Machine-learning estimates, not calculations

formula, space group, case, method, remark, result
periclase (MgO), -, defect pair of chlorine in an interstitial position and an arsenic-on-magnesium substitution, ML-HSE06, shallow levels aren't counted, (-1/-2) level relative to the valence band maximum 5.38 eV
orthorhombic Si2N2O, "Cmc21, #36", "interstitial iron diffusion, q=+1", ML-predicted HSE06, -, migration barrier 0.47 eV
tetragonal GeO2, -, defect pair of chromium in an interstitial position and a niobium-on-germanium substitution, ML-HSE06, -, pair binding energy (isolated defects minus complex) for Nb(Ge)^{•} + Cr(i)^{•} → (Nb(Ge)–Cr(i))^{••} -0.13 eV
alpha-quartz SiO2, P3221, Be on Si's site next to N on O's site, ML-estimated HSE06, -, pair binding energy (isolated defects minus complex) for Be(Si)^{×} + N(O)^{×} → (Be(Si)–N(O))^{×} 2.83 eV